Sb(0001) deposited on LiF(110) | ML-r2SCAN+rVV10 with HSE06 band edges | Φ_Bn 6.35 eV
Cu3Au(111) on BaSO4(001) (baryte structure) | ML-r2SCAN+rVV10 with HSE06 band edges | Φ_Bn 4.31 eV
Ta(110) on Pb-ended PbTiO3(100) (tetragonal perovskite structure) | ML-r2SCAN+rVV10 with HSE06 band edges | Φ_Bn 0.49 eV
TiN(001) deposited on YF₃(010) | ML-r2SCAN+rVV10 with HSE06 band edges | Φ_Bn 2.26 eV
Ga(010) on LiCl(001) (rock salt structure) | ML-r2SCAN+rVV10 with HSE06 band edges | Φ_Bn 4.37 eV
Rh(001) deposited on polar orthorhombic hafnia-structured ZrO₂(100) | ML-r2SCAN+rVV10 with HSE06 band edges | Φ_Bn 1.98 eV
Cu(111) deposited on LiNbO₃(112̄0) | ML-r2SCAN+rVV10 with HSE06 band edges | Φ_Bn 0.84 eV
Ni(001) deposited on corundum-structured In₂O₃(011̄2) | ML-r2SCAN+rVV10 with HSE06 band edges | Φ_Bn -0.17 eV
CuAu(101) deposited on Li₃PO₄(010) | ML-r2SCAN+rVV10 with HSE06 band edges | Φ_Bn 4.71 eV
CuPd(110) on CaO(001) (rock salt structure) | ML-r2SCAN+rVV10 with HSE06 band edges | Φ_Bn 3.01 eV
Ti(0001) deposited on MgTiO₃(101̄4) | ML-r2SCAN+rVV10 with HSE06 band edges | Φ_Bn 0.75 eV
Bi(0001) on Sc2Si2O7(110) (thortveitite structure) | ML-r2SCAN+rVV10 with HSE06 band edges | Φ_Bn 2.08 eV